Formula & Theory & Remark & Elastic modulus [GPa] \\
\hline
a-Nb0.4Zr0.37Si0.23Ox & ML-r2SCAN+rVV10 & a learned potential made the glass & 86 \\
a-Se0.78Ge0.16Te0.06 & ML-r2SCAN+rVV10 & a learned potential made the glass & 13.0 \\